ML estimates for materials that may not exist (not simulated directly)

[ML-r²SCAN] trigonal C2 Ge1 Mg3 Pt9 in P312: estimated VBM–CBM gap = 0.00 eV
[ML-r²SCAN] rhombohedral Al1 Ga6 Rh1 in R-3m: plasma frequency ω_p = 5.95 eV
[ML-r²SCAN] SiO₂/crystalline Zr₃WN₄ interface (remark: a learned potential made the glass): unrelaxed work of separation = 0.76 J m-2
[ML-HSE06] tetragonal Ba8 F2 O1 Sb4 in I4/mmm: estimated VBM–CBM gap = 1.08 eV
[ML-HSE06+D3] monoclinic Br48 Ga1 Sb15 in Cm: estimated VBM–CBM gap = 3.12 eV
[ML-r²SCAN] LiNbO3-type LiUO₃: high-frequency dielectric constant ε_∞ (r2SCAN) = 4.90
[ML-HSE06] Ga2Si3C9N18 in P1: high-frequency dielectric constant = 2.87
[ML-r2SCAN+rVV10 with HSE06 band edges] Fddd InOF(101) on C2/m Al2O3(100): VBM of InOF relative to Al₂O₃ = -0.48 eV
[ML-r²SCAN] triclinic Ga1 Na6 P3 in P-1: estimated VBM–CBM gap = 1.35 eV
[ML-r²SCAN] hexagonal Al1 B2 Ti2 in P-6m2, neutral boron vacancy, B-rich: formation enthalpy = 3.08 eV
[ML-r2SCAN+rVV10] bcc Cs(100) on hexagonal LaSeF(10-10) (remark: this method failed a lab check): separation work = 0.44 J m-2
[ML-RPBE] MgZr2Cu2 in P4/mbm, (100) surface: adsorption energy of atomic sulfur at the GGA-RPBE level = -3.21 eV
[ML-HSE06] amorphous As94La6 oxynitride with 22% N (remark: a learned potential made the glass): estimated band gap including tail states = 3.44 eV
[ML-r²SCAN] BeGa2C2 in Pm: shear modulus G = 112 GPa
[ML-r²SCAN] Gd2Ta2GePd in P-62m: plasma frequency ω_p = 2.95 eV
[ML-HSE06] triclinic C₂H₁₃NO₁₂Se₂U in P-1: estimated VBM–CBM gap = 4.58 eV